Neural-network predictions (not calculations)

According to ML-r2SCAN+rVV10, OS (I4/mmm) has a formation energy with spin-orbit coupling of -0.63 eV/atom.
At the ML-DFT-r2SCAN level, Mg4Au3Bi (R-3m) shows a formation energy with spin-orbit coupling of -0.45 eV/atom.